formula  symmetry  theory  estimated energy gap [eV]
Mn3TiN4  Pm-3m  ML-DFT (r2SCAN)  0.00
orthorhombic Ag3ZrCl8  #21  ML-r2SCAN+rVV10  0.00